Within ML-r2SCAN, a neutral S vacancy in Mg5 S4 Se1 (I4/mmm) (S-rich regime) is found to have a Δμ_tot of 0.00 Bohr magnetons. A neutral Ti vacancy in Cu1 Ti2 (I4/mmm) (Ti-rich regime) was studied in ML-r2SCAN, where its Δμ_tot equals -0.01 Bohr magnetons. A neutral S vacancy in CuCo4S8 (F-43m) (S-rich) was studied in ML-r2SCAN, where its Δμ_tot equals -0.02 Bohr magnetons. A neutral O vacancy in La1 Li3 O12 Ru4 (Im-3) (O-rich regime) was studied in ML-r2SCAN, where its Δμ_tot equals 0.03 Bohr magnetons. Within ML-r2SCAN, a neutral Sb vacancy in Bi3 S4 Sb1 (I-42m) (Sb-rich regime) is found to have a Δμ_tot of 0.24 Bohr magnetons. Within ML-r2SCAN, a neutral C vacancy in In4C (P-1) (C-rich) is found to have a Δμ_tot of 0.01 Bohr magnetons. Within ML-r2SCAN, a neutral Zr vacancy in Bi1 N1 Zr2 (P6_3/mmc) (Zr-rich regime) is found to have a Δμ_tot of 0.00 Bohr magnetons. A neutral O vacancy in B3 Br1 Ge3 Na4 O12 (P-43n) (O-rich regime) was studied in ML-r2SCAN, where its Δμ_tot equals -0.01 Bohr magnetons. Within ML-r2SCAN, a neutral Lu vacancy in Lu2 O2 Se1 (P-3m1) (Lu-rich regime) is found to have a Δμ_tot of 1.24 Bohr magnetons. A neutral Se vacancy in W3OsSe8 (P-6m2) (Se-rich) was studied in ML-r2SCAN+rVV10, where its Δμ_tot equals 0.00 Bohr magnetons. A neutral O vacancy in Ac2MoO6 (C2/c) (O-rich) was studied in ML-r2SCAN, where its Δμ_tot equals 1.12 Bohr magnetons. A neutral O vacancy in As3 Bi5 Ca1 O19 Zn3 (P1) (O-rich regime) was studied in ML-r2SCAN, where its Δμ_tot equals -0.01 Bohr magnetons. A neutral Hf vacancy in Hf1 V5 (P6/mmm) (Hf-rich regime) was studied in ML-r2SCAN, where its Δμ_tot equals 0.07 Bohr magnetons. A neutral Sr vacancy in Ba1 Ni2 Sn2 Sr1 (C2/m) (Sr-rich regime) was studied in ML-r2SCAN, where its Δμ_tot equals 0.00 Bohr magnetons. Within ML-r2SCAN, a neutral As vacancy in Al3 As1 (Cmcm) (As-rich regime) is found to have a Δμ_tot of 0.04 Bohr magnetons. Within ML-r2SCAN, a neutral B vacancy in PrRu2Al2B (P4/mmm) (B-rich) (remark: 4f moments left out) is found to have a Δμ_tot of 0.00 Bohr magnetons. A neutral Mn vacancy in Mn2Se3 (P21/m) (Mn-rich) was studied in ML-r2SCAN, where its Δμ_tot equals -5.28 Bohr magnetons. Within ML-r2SCAN, a neutral Ru vacancy in Ga1 N2 Ru1 (I-42d) (Ru-rich regime) is found to have a Δμ_tot of 0.63 Bohr magnetons. Within ML-r2SCAN, a neutral Fe vacancy in As1 Fe1 (Pnma) (Fe-rich regime) is found to have a Δμ_tot of 2.44 Bohr magnetons. Within ML-r2SCAN, a neutral vanadium vacancy in Te3 V2 (P2_1/m) (V-rich regime) is found to have a Δμ_tot of -0.37 Bohr magnetons. Within ML-r2SCAN, a neutral Zr vacancy in ZrB2 (P6/mmm) (Zr-rich) is found to have a Δμ_tot of 0.00 Bohr magnetons. Within ML-r2SCAN, a neutral Ni vacancy in MgNiAl4 (Pmma) (Ni-rich) is found to have a Δμ_tot of 0.00 Bohr magnetons. A neutral K vacancy in Cl9 K2 Nb3 (C2/m) (K-rich regime) was studied in ML-r2SCAN+rVV10, where its Δμ_tot equals 0.86 Bohr magnetons. A neutral Cr vacancy in Cr1 Mg2 Mn1 O6 (P-1) (Cr-rich regime) was studied in ML-r2SCAN+U, where its Δμ_tot equals -4.78 Bohr magnetons.